{"formula": "ZrGa2 on an O-terminated diamond(001) substrate", "xc": "ML-r²SCAN with HSE06 band edges", "remark": "this method failed a lab check", "Schottky barrier height for electrons [eV]": 3.27}
{"formula": "fcc copper", "case": "isolated Si solute atom", "xc": "ML-r²SCAN", "heat of solution with respect to the pure elemental solute [eV]": -0.22}
{"formula": "amorphous Si75B25 oxynitride with 21% N", "xc": "ML-r²SCAN with HSE06's shift", "remark": "a learned potential made the glass; this method failed a lab check", "estimated E_Tauc [eV]": 5.75}
{"formula": "amorphous Mo54Ga46 oxynitride with 44% N", "xc": "ML-r²SCAN+rVV10", "remark": "a learned potential made the glass", "formation energy [eV atom⁻¹]": -1.55}
{"formula": "molybdenum in nickel at 550 K", "xc": "ML-r²SCAN", "free energy of grain boundary segregation [eV]": -0.28}
{"formula": "Ga0.875In0.125As/Al0.5625Ga0.4375As0.6875P0.3125 heterostructure on AlAs0.5P0.5(001)", "xc": "ML-HSE06 with spin–orbit coupling", "remark": "this method failed a lab check", "conduction band lineup (Al0.5625Ga0.4375As0.6875P0.3125 measured from In0.125Ga0.875As) [eV]": 0.21}
{"formula": "trigonal Sr3Se2S", "sg": "P-3m1, #164", "xc": "ML-r²SCAN and r²SCAN+rVV10", "optical permittivity ε_opt": 4.59}
{"formula": "tetragonal LaCuAl2Si", "sg": "I4mm, #107", "xc": "ML-r²SCAN", "electron-phonon resistivity at 300 K [μΩ-cm]": 23.5}
{"formula": "monoclinic LaSiP3", "sg": "P2_1/c, #14", "case": "substitutional Zn on the P site", "xc": "ML-DD-RSH-CAM", "remark": "further charges may be stable", "(+1/0) charge transition level above the VBM [eV]": 0.75}
{"formula": "triclinic magnesium indium selenide (MgIn2Se4)", "sg": "P-1, #2", "xc": "ML-G0W0 with spin-orbit coupling", "estimated Eg [eV]": 2.16}
{"formula": "crystalline AuNb deposited on a-HfO2", "xc": "ML-r²SCAN", "remark": "a learned potential made the glass", "unrelaxed W_sep [J/m2]": 2.74}
{"formula": "monoclinic Ca2AlP4(110) surface", "sg": "C2/c, #15", "case": "from the bulk band edges", "xc": "ML-r²SCAN", "ionization energy [eV]": 4.08}
{"formula": "Pm-3m TiIr3(110) on F-43m BP(110)", "xc": "ML-r²SCAN+rVV10 with HSE06 band edges", "remark": "this method failed a lab check", "Schottky barrier height for electrons [eV]": 1.29}
{"formula": "orthorhombic Mg16PtSi15O48", "sg": "P2_12_12_1, #19", "xc": "ML-HSE06", "estimated Eg [eV]": 4.20}
{"formula": "a-Si0.96Y0.04O1.98", "xc": "an ML model of a learned potential", "volumetric mass density [g/cm^3]": 2.28}
{"formula": "hexagonal Y5BeFe2Ni2As3", "sg": "P-6m2, #187", "xc": "ML-r²SCAN", "free-carrier plasma frequency [eV]": 1.98}
{"formula": "tetragonal Hf8Zr4Ga3Pd2Pt(201) surface", "sg": "P4/mcc, #124", "xc": "ML-r²SCAN", "electron work function [eV]": 3.88}
{"formula": "monoclinic C8H8Cu2N8", "sg": "P2_1/c, #14", "case": "substitutional Pt on the N site", "xc": "ML-r²SCAN+rVV10 with HSE06 band edges", "remark": "further charges may be stable", "(0/-1) charge transition level above the VBM [eV]": 2.33}
{"formula": "BL Nb2PtS6", "xc": "ML-r²SCAN+rVV10", "remark": "this method failed a lab check", "W_sep [J/m2]": 0.352}
{"formula": "β-Al0.25In0.25Ga1.5O3/β-Ga0.5Al1.5O3 heterostructure on β-AlIn0.5Ga0.5O3(010)", "xc": "an ML model of a dielectric-dependent hybrid with spin–orbit coupling", "remark": "this method failed a lab check", "valence band lineup (β-Al0.25In0.25Ga1.5O3 measured from β-Al1.5Ga0.5O3) [eV]": 0.16}
{"formula": "rhombohedral Rb5Li6AgI10", "sg": "R3c, #161", "xc": "ML-HSE06", "estimated Eg [eV]": 4.03}
{"formula": "largely disordered La3Mo on amorphous ZrO2", "xc": "ML-r²SCAN", "remark": "a learned potential made the glass; this method failed a lab check", "WF_eff [eV]": 3.51}
{"formula": "monoclinic trilithium niobate (Li3NbO4)", "sg": "C2/m, #12", "xc": "ML-r²SCAN", "bulk modulus [GPa]": 96}
{"formula": "crystalline RuTi on amorphous HfSiO4", "xc": "ML-r²SCAN", "remark": "a learned potential made the glass", "unrelaxed W_sep [J/m2]": 2.70}